{"compound": "NiPSi", "space_group": "F-43m", "method": "ML-DFT (r2SCAN)", "phonon-limited resistivity at 300 K [μΩ cm]": 13.5}
{"compound": "LaIr3AuB", "space_group": "P6/mmm", "method": "ML-DFT (r2SCAN)", "phonon-limited resistivity at 300 K [μΩ cm]": 40.3}
{"compound": "Hf3Ni2Ru", "space_group": "#123", "method": "ML-DFT (r2SCAN)", "phonon-limited resistivity at 300 K [μΩ cm]": 24.6}
{"compound": "BaScSi", "space_group": "#129", "method": "ML-PBEsol + spin-orbit coupling", "phonon-limited resistivity at 300 K [μΩ cm]": 109}
{"compound": "Mg3Cd2Cu6Ag", "space_group": "#139", "method": "ML-DFT (r2SCAN)", "phonon-limited resistivity at 300 K [μΩ cm]": 4.7}
{"compound": "Ni3CoSe6", "space_group": "#146", "method": "ML-DFT (r2SCAN)", "phonon-limited resistivity at 300 K [μΩ cm]": 58}
{"compound": "Be3Fe2Rh3", "space_group": "#221", "method": "ML-DFT (PBEsol)", "phonon-limited resistivity at 300 K [μΩ cm]": 8.4}
{"compound": "Ta3Ge2", "space_group": "#127", "method": "ML-DFT (r2SCAN)", "phonon-limited resistivity at 300 K [μΩ cm]": 67}